Neural-network predictions for possibly hypothetical materials (not calculations).

With ML-HSE06, we obtain for C16H12RhP8 (P-1) an electronic dielectric constant of 4.44.
With ML-HSE06, we obtain for CaAs2H8 (C2/m) an electronic dielectric constant of 3.39.